Calculated results with some random noise added

Calculations on Mn migration by the interstitial mechanism in HfO2 (P21/c) (monoclinic, charge +2, unpaired electrons: 3) with approximate r2SCAN (remark: If the spin changes on the way, to 5 unpaired electrons, the barrier in r2SCAN could be as low as 2.97 eV; If the spin changes on the way, to 5 unpaired electrons, the barrier in HSE06 could be as low as 2.69 eV) yield a hopping barrier for long-range diffusion (along [1 0 1]) of 3.39 eV.
Calculations on Sc substituting for Hf directly beside substitutional La on the Zr site in HfZrO4 (Pc) (an ordered alloy) with approximate HSE06 (remark: the host may rearrange around La_Zr–Sc_Hf(+2); the host may rearrange around La_Zr–Sc_Hf(+1)) yield a ε(+2/+1) above the valence band maximum of 0.31 eV.
With approximate HSE06, we obtain for a H_i interstitial beside a Si_Ga substitution in In0.5Ga0.5As, with In and Ga in alternate (001) planes (the real alloy is mostly random) a defect-pair binding energy for Si_Ga(+1) + H_i(+1) + 2 e⁻ → Si_Ga–H_i(0) of -0.06 eV.
Calculations on C at a site normally held by Al paired with Zn substituting for Al at nearest-neighbour distance in alpha-Al2O3 (R-3c) with approximate HSE06 yield a binding energy (positive if they attract) (C_Al(0) + Zn_Al(-1) → C_Al–Zn_Al(-1)) of 0.08 eV.
Calculations on Ga(Si) diffusing via V(Si) [-2] in SiC (3C, unpaired electrons: 3) with approximate r2SCAN (remark: The lowest form has the vacancy as far from the guest as the definition allows, so they may repel, and be kept together only by the definition; If the spin changes on the way, to 1 unpaired electrons, the barrier in r2SCAN could be as low as 3.69 eV; If the spin changes on the way, to 1 unpaired electrons, the barrier in HSE06 could be as low as 3.60 eV) yield a migration barrier (in all three dimensions) of 4 eV.
Calculations on a complex of Bi on the Si site and P on the Si site in diamond cubic Si with approximate HSE06 yield a transition level below conduction band (+1/0) of 1.09 eV.
Calculations on substitutional aluminum on the silicon sublattice paired with nitrogen in place of one oxygen atom in alpha-quartz SiO2 (P3221) with approximate HSE06 yield an energy released by the reaction Al_Si(-1) + N_O(-1) → Al_Si–N_O(-2) of -1.83 eV.
With approximate r2SCAN, we obtain for Si migration by the vacancy mechanism in AlAs (F-43m) (zinc-blende, on Al's site, paired with a vacancy of Al, charge -2) a kinetic barrier to long-range diffusion (in all three dimensions) of 2.43 eV.
With approximate HSE06, we obtain for Be on Ga's site next to Cu on Ga's site in zinc-blende GaAs a pair binding energy at total charge -3 of -0.65 eV.
Calculations on the O_N-H_i complex in hexagonal GaN with approximate HSE06 yield a reaction energy gain for O_N(+1) + H_i(-1) → O_N–H_i(0) of 0.94 eV.
Calculations on the O-on-N substitution and Si substituting for Al side by side in wurtzite AlN with approximate HSE06 yield a ε(0/-1) referenced to the valence band edge of 5.75 eV.
Calculations on Si on Zr's site in monoclinic ZrO2 with approximate HSE06 yield a thermodynamic charge transition level (0/-1) from the valence band of 4.92 eV.